# Estimates from a network trained on simulations (not calculations)

ML-r²SCAN and r²SCAN+rVV10 predicts that triclinic PON3F2 in P-1, #2 has an electronic dielectric constant of 2.20.
ML-r²SCAN with HSE06 band edges gives the Te(P) defect in monoclinic Ga3PTe3 in Cc, #9 (remark: further charges may be stable) a (0/-) charge transition level above the VBM of 0.88 eV.
ML-r²SCAN+rVV10 with HSE06 band edges predicts that P42/mnm SnO2(101) on R-3m Bi4Te3(10-14) has a VBO (SnO2 − Bi4Te3) of -3.09 eV.
ML-r²SCAN on a learned potential's paths predicts that migration of the B interstitial in tetragonal GaBAs2 in I-42d, #122 (ion charge: 3, path: the easiest) has a diffusion energy barrier of 0.76 eV.
ML-r²SCAN with hybrid band edges predicts that amorphous Nb0.7Tm0.3O1.89N0.21 on 4H-SiC (remark: a learned potential made the glass; this method failed a lab check; 4f levels left out) has a ΔE_c (barrier for electrons) of -0.51 eV.
ML-hybrid DFT (HSE06) predicts that monoclinic KGaP2S7 in C2, #5 has an electronic dielectric constant of 4.44.
ML-DFT (r2SCAN) gives Bi3Fe on amorphous ZrO2 (remark: a learned potential made the glass) an ideal work of separation with unrelaxed surfaces of 0.18 J/m².
ML-DFT (r2SCAN) gives CdZnS2 in P-4m2 (at 300 K) a phonon thermal conductivity of the isotopically pure crystal of 14.6 W/m-K.
ML-r²SCAN+rVV10 with HSE06 band edges gives the SiSe2(110)/LiOH(001) interface a VBO (SiSe2 − LiOH) of 0.06 eV.
ML-r²SCAN on a learned potential's paths predicts that migration of the Ir interstitial in trigonal Ir2In3 in P-3m1, #164 (path: the easiest) has a diffusion energy barrier of 1.36 eV.
ML-r²SCAN+U gives Li2Ti3MnFeB2O11 in P2/m (remark: without LO-TO splitting) a maximum zone-center phonon frequency (no LO-TO splitting) of 1124 cm^-1.
ML-DFT (r2SCAN) predicts that Ni and Pt on each other's sites in triclinic Ni7PtGe8 in P-1, #2 (charge: 0) has a site-exchange energy for two neighboring atoms of 0.08 eV.
ML-hybrid DFT (HSE06) gives interstitial Se in Ca2ZnSe3 in Cmc21 (remark: further charges may be stable) a (+/0) charge transition level above the VBM of 0.44 eV.
ML-hybrid DFT (HSE06) gives the rhombohedral LiAlSiAs2(11-20) surface in R3m, #160 (from the bulk band edges) an ionization potential (IP) of 4.83 eV.
ML-r²SCAN+rVV10 with HSE06 band edges predicts that the N(Se) defect in monoclinic ordered W0.125Mo0.875Se2 in Cm, #8 (remark: further charges may be stable) has a (0/-) charge transition level above the VBM of 0.26 eV.
ML-r²SCAN+rVV10 predicts that monoclinic In2Te2S in C2/c, #15 has a predicted E_g of 1.39 eV.
ML-DFT (r2SCAN) predicts that the monoclinic Ca3Lu6Fe2O14(30-4) surface in P21, #4 (from the bulk band edges) has an ionization potential (IP) of 3.72 eV.
ML-r²SCAN and r²SCAN+rVV10 predicts that PdIn31Te16Se32 in P1 has a static dielectric constant κ of 11.2.
ML-r²SCAN+U gives rhombohedral Cs2MnU3O11 in R-3c, #167 (T = 300 K) a phonon thermal conductivity of the isotopically pure crystal of 2.10 W/m-K.
ML-DFT (r2SCAN) predicts that YPt2Zn5 in Immm has a shear modulus of 26.1 GPa.
ML-DFT (r2SCAN) gives tetragonal Cu2MgSnSe3S in P4mm, #99 (remark: without LO-TO splitting) a maximum zone-center phonon frequency (no LO-TO splitting) of 344 cm^-1.
ML-DFT (r2SCAN) gives a-SiAlOxNy (Si:Al = 62:38, O:N = 92:8) (remark: a learned potential made the glass) a predicted band gap including tail states of 4.06 eV.
an ML model of a dielectric-dependent hybrid + SOC predicts that β-Al0.75In0.25GaO3/β-Al0.75Ga1.25O3 on β-Al0.5In0.25Ga1.25O3(001) (remark: this method failed a lab check) has a VBO (β-Al0.75In0.25GaO3 − β-Al0.75Ga1.25O3) of 0.01 eV.
ML-HSE06 + SOC predicts that Ge/Si0.84375Ge0.15625 on GaAs(001) (remark: this method failed a lab check) has a VBO (Ge − Si0.84375Ge0.15625) of 0.52 eV.
ML-r²SCAN+U predicts that the (112) surface of CsSr2UO5 in Immm (from the bulk band edges) has an ionization potential (IP) of 3.41 eV.
ML-DFT (r2SCAN) predicts that Ti and Sc on each other's sites in Sc3TiIr2 in P4/mmm (charge: 0) has a site-exchange energy for two neighboring atoms of 0.20 eV.
ML-DFT (r2SCAN) gives monoclinic CrMn3As4 in P2/m, #10 a ħω_p of 4.47 eV.
ML-hybrid DFT (HSE06) predicts that orthorhombic Cs2MgSiS4 in Fddd, #70 has an E_f of -1.34 eV atom⁻¹.
ML-DFT (r2SCAN) predicts that Fe3NiGe2 in P-6m2 has a shear modulus of 57 GPa.
ML-DFT (r2SCAN) predicts that a-SiTiAlOxNy (Si:Ti:Al = 82:11:7, O:N = 63:37) (remark: a learned potential made the glass) has a formation energy per atom (ΔE_f) of -2.16 eV atom⁻¹.
ML-r²SCAN+rVV10 gives orthorhombic Cs10Tl3Ge2Br15Cl2 in Immm, #71 a m_e* of 0.66 mₑ.
ML-r²SCAN+rVV10 gives ZnIn2Po4 in C2 a m_e* of 0.058 mₑ.